amorphous Bi62Ta38 oxide | ML-r2SCAN+rVV10 (remark: a learned potential made the glass) | formation energy per atom (E<sub>form</sub>): -2.14 eV atom⁻¹
Rb<sub>2</sub>Mg<sub>7</sub>PaNi<sub>7</sub>F<sub>49</sub>(01-12) surface (R-3, rhombohedral), from the bulk band edges | ML-DFT-HSE06 | VBM depth below vacuum: 10.95 eV
RaCdF4 (C2/c) | ML-r2SCAN+rVV10 | formation enthalpy: -3.29 eV atom⁻¹
Al0.75Ga0.25N/In0.125Al0.3125Ga0.5625N on GaN(0001) | ML-HSE06+SOC (remark: this method failed a lab check) | conduction band lineup (In<sub>0.125</sub>Al<sub>0.3125</sub>Ga<sub>0.5625</sub>N measured from Al<sub>0.75</sub>Ga<sub>0.25</sub>N): -0.94 eV
amorphous Ti<sub>0.9</sub>Ga<sub>0.1</sub>O<sub>1.19</sub>N<sub>0.51</sub> on a 4H-SiC substrate | ML-r2SCAN with hybrid band edges (remark: a learned potential made the glass; this method failed a lab check) | conduction band lineup (Ti<sub>0.9</sub>Ga<sub>0.1</sub>O<sub>1.19</sub>N<sub>0.51</sub> measured from 4H-SiC): -0.81 eV
β-Al<sub>1.25</sub>In<sub>0.25</sub>Ga<sub>0.5</sub>O<sub>3</sub>/β-AlGa<sub>0.5</sub>In<sub>0.5</sub>O<sub>3</sub> heterojunction (substrate: β-Ga<sub>2</sub>O<sub>3</sub>(010)) | an ML model of a dielectric-dependent hybrid+SOC (remark: this method failed a lab check) | valence band lineup (β-Al<sub>1.25</sub>In<sub>0.25</sub>Ga<sub>0.5</sub>O<sub>3</sub> measured from β-AlIn<sub>0.5</sub>Ga<sub>0.5</sub>O<sub>3</sub>): -0.09 eV
HgNi<sub>6</sub>O<sub>7</sub>(01-11) surface (P-3m1, trigonal), from the bulk band edges | ML-DFT-HSE06 | VBM depth below vacuum: 5.48 eV
titanium (Ti) (P6<sub>3</sub>/mmc, hexagonal), dilute limit of Bi doping | ML-DFT-r2SCAN | E<sub>sol</sub> relative to the pure solute element: -0.36 eV
ordered Cs<sub>0.5</sub>K<sub>0.5</sub>TlCl<sub>2</sub> (P2/m, monoclinic) | ML-r2SCAN+rVV10 | B<sub>0</sub>: 19.5 GPa
ZrNi<sub>2</sub>Pt (Cmcm, orthorhombic), neutral Ni vacancy defect, Ni-rich | ML-DFT-r2SCAN | defect formation energy: 1.41 eV
RbSb2 (C2/m) | ML-r2SCAN+rVV10 | CBM effective mass: 0.28 m₀
amorphous Ge27Sb36As13Se24 | ML-DFT-r2SCAN (remark: a learned potential made the glass) | static relative permittivity: 28.1
TmTiAlV<sub>6</sub>Ga (R-3m, rhombohedral) | ML-DFT-r2SCAN | plasma frequency ω<sub>p</sub>: 2.20 eV
melilite Sr<sub>2</sub>FeSi<sub>2</sub>O<sub>7</sub> | ML-r2SCAN+U | modulus of rigidity (G): 40.1 GPa
Pm-3m SrMnO<sub>3</sub>(100) on top of Pm-3m BaSnO<sub>3</sub>(100), coincidence cell 2 | ML-r2SCAN+rVV10 with HSE06 band edges | valence band lineup (SrMnO<sub>3</sub> measured from BaSnO<sub>3</sub>): 0.53 eV
glassy 40.3HfO<sub>2</sub>-18.1Al<sub>2</sub>O<sub>3</sub>-16.1Ta<sub>2</sub>O<sub>5</sub>-25.5ZrO<sub>2</sub> (mol%) | ML-r2SCAN+rVV10 (remark: a learned potential made the glass) | elastic modulus: 132 GPa
YFe<sub>6</sub>Ga<sub>6</sub>(011) surface (Immm, orthorhombic) | an ML model of the study of adsorption in HSE06+D4 (starting from r2SCAN's structures) | HSE06+D4 adsorption energy of oxygen: -1.15 eV
La<sub>7</sub>Nb<sub>24</sub>VO<sub>72</sub>(101) surface (P1, triclinic), from the bulk band edges | ML-DFT-r2SCAN | VBM depth below vacuum: 5.61 eV
niobium (Nb) (Im-3m, cubic), dilute limit of Mn doping | ML-DFT-r2SCAN | E<sub>sol</sub> relative to the pure solute element: 0.19 eV
Sc<sub>2</sub>NbAlB<sub>8</sub> (P6/mmm, hexagonal), B vacancy migration, path: the easiest | ML-r2SCAN on a learned potential's paths | migration barrier E<sub>m</sub>: 1.68 eV
Ti<sub>4</sub>BN<sub>2</sub>(10-1) surface (C2/m, monoclinic) | ML-DFT-r2SCAN | electron work function: 3.70 eV
Li<sub>4</sub>(BH<sub>4</sub>)(SH<sub>2</sub>)<sub>3</sub> (I2<sub>1</sub>3, cubic) | ML-DFT-HSE06 | ε<sub>inf</sub>: 2.71
Sr<sub>6</sub>ScAl(BO<sub>3</sub>)<sub>6</sub> (R-3, rhombohedral), Cd atom occupying a B lattice site, in the growth that favours it most | ML-r2SCAN with HSE06 band edges (remark: further charges may be stable) | defect formation energy with E<sub>F</sub> halfway between the VBM and CBM: 1.64 eV
MgAl2SiO6 (Pbca) | ML-DFT-r2SCAN | electronic dielectric permittivity ε<sub>el</sub> (r2SCAN meta-GGA): 2.76
Ba<sub>2</sub>Pt<sub>5</sub>Ru (Pbam, orthorhombic) | ML-DFT-r2SCAN | plasma frequency ω<sub>p</sub>: 3.10 eV
Y<sub>4</sub>CdIn<sub>3</sub> (P4/mmm, tetragonal) | ML-DFT-r2SCAN | plasma frequency ω<sub>p</sub>: 3.21 eV
Ni<sub>47</sub>Co<sub>16</sub>As (I4/mmm, tetragonal) | ML-DFT-r2SCAN | modulus of rigidity (G): 101 GPa
LiCuAsO<sub>4</sub>(001) surface (P4<sub>2</sub>/m, tetragonal), from the bulk band edges | ML-DFT-HSE06 | VBM depth below vacuum: 8.27 eV
P4/mmm TiAlN<sub>2</sub>(001) [rock salt (100)]/Pm-3m BPt<sub>3</sub>(100) | ML-r2SCAN+rVV10 (remark: this method failed a lab check) | W<sub>sep</sub>: 3.73 J/m^2
LiZn(CrO<sub>4</sub>)F(100) surface (C2/c, monoclinic), from the bulk band edges | ML-DFT-r2SCAN | VBM depth below vacuum: 7.92 eV
Cu<sub>2</sub>CdSe<sub>3</sub>O<sub>8</sub>Cl<sub>2</sub> (P2/c, monoclinic) | ML-DFT-HSE06 | predicted band-gap energy: 3.50 eV
amorphous ZrSnO4 on GaN | ML-r2SCAN with hybrid band edges (remark: a learned potential made the glass; this method failed a lab check) | conduction band lineup (ZrSnO<sub>4</sub> measured from GaN): -0.01 eV